Estimated by a model fitted to DFT

monoclinic O₂Zr (P2₁/c, no. 14), (Ga_{Zr}–Sb_{Zr}) defect complex | ML-predicted HSE06 | association energy (Ga_{Zr}⁺¹ + Sb_{Zr}⁺¹ → (Ga_{Zr}-Sb_{Zr})⁺², energy released on pairing): 0.12 eV
HfO2 (Pca21), Lu on Hf's site next to Sr on Hf's site | ML-HSE06 | association energy (Lu_{Hf}⁻¹ + Sr_{Hf}⁻² → (Lu_{Hf}-Sr_{Hf})⁻³, energy released on pairing): -0.3 eV
Si-I, (Pd_{Si}–Liᵢ) defect complex | ML-predicted HSE06 | association energy (Fermi energy at mid-gap, energy released on pairing): 0.4 eV
quartz (O₂Si) (P3₂21, no. 154), (Fe_{Si}–Ga_{Si}) defect complex | ML-HSE06 | association energy (Fe_{Si}⁺¹ + Ga_{Si}⁰ → (Fe_{Si}-Ga_{Si})⁺¹, energy released on pairing): 0.6 eV
α-SnO (P4/nmm), Ba on Sn's site next to interstitial Cr | ML-estimated HSE06 | association energy (Ba_{Sn}⁰ + Crᵢ⁺¹ → (Ba_{Sn}-Crᵢ)⁺¹, energy released on pairing): 0.11 eV
4H-CSi, (Ge_{Si}–Crᵢ) defect complex | ML-predicted HSE06 | association energy (Ge_{Si}⁰ + Crᵢ⁻¹ → (Ge_{Si}-Crᵢ)⁻¹, energy released on pairing): -0.02 eV
beta-N₄Si₃ (P6₃/m, no. 176), (Ti_{Si}–Ti_{Si}) defect complex | estimated HSE06 | association energy (neutral pair from neutral constituents, energy released on pairing): 0.09 eV
zinc-blende InP (F-43m), Re on In's site next to Sc on In's site | estimated HSE06 | association energy (Re_{In}⁺¹ + Sc_{In}⁰ → (Re_{In}-Sc_{In})⁺¹, energy released on pairing): 0.05 eV